These calculated values have been blurred a little, so none is exact

{"formula": "β-Si3N4", "case": "P_Si-Ti_Si complex", "xc": "approximate HSE06", "remark": "some electrons of P_Si–Ti_Si(-3) may be the host's own", "stabilization energy of the pair in P_Si(-2) + Ti_Si(-1) → P_Si–Ti_Si(-3) [eV]": 0.01}
{"formula": "wurtzite AlN", "sg": "P63mc", "case": "complex of germanium on the aluminum site and a hydrogen interstitial", "xc": "approximate HSE06", "binding energy (positive if they attract) (Ge_Al(-1) + H_i(-1) → Ge_Al–H_i(-2)) [eV]": 0.31}